CaCuScTe$_2$S [Cmcm, orthorhombic] was studied in ML-r²SCAN, where its average longitudinal optical (LO) phonon energy equals 28.9 meV.
ZnSnSe3 [C2221] was studied in ML-r2SCAN+rVV10, where its lattice vibrational free energy at 200 K equals -3.8 meV atom⁻¹.
Within ML-r2SCAN+rVV10, yttrium trichloride [P2$_1$/m, monoclinic] (300 K) is found to have a percentage of lattice thermal conductivity from wave-like tunnelling of 6.2.
Ce$_6$In$_{23}$C [Fm-3m, cubic] was studied in ML-r²SCAN, where its atomization energy per atom equals 3.29 eV/atom.
K$_2$SbOF$_5$ [I4mm, tetragonal] was studied in ML-r²SCAN, where its effective mass of conduction electrons within the a–b plane equals 0.76 m0.
Within ML-r²SCAN, eta-Mo$_4$Ni$_2$C is found to have a lattice vibrational free energy at 50 K of 46.2 meV atom⁻¹.
ZrGe$_2$F$_8$ [C2/m, monoclinic] was studied in ML-r2SCAN and r2SCAN+rVV10, where its high-frequency polarizability α$_∞$ equals 14.1 Å³ per formula unit.
ordered Hf$_{0.5}$Zr$_{0.5}$CO$_4$ [I-4m2, tetragonal] was studied in ML-r²SCAN, where its highest polar LO phonon frequency equals 1571 cm-1.